# Machine-learning estimates for real and hypothetical materials (not first-principles results)

When Hg5MgP4 (Pbca) is calculated with ML-HSE06 hybrid DFT, the estimated band gap is 0.2 eV. We ran ML-r2SCAN+rVV10 on FrTeH3 (Pmn2_1) and found that its electron effective mass is 0.5 m0. When In5Ir3La2 (Ibam) is calculated with ML-r2SCAN meta-GGA, the electrical resistivity at 300 K is 102 micro-ohm cm. When As4GaO8 (P-1) is calculated with ML-r2SCAN meta-GGA, the electron effective mass is 4 m0.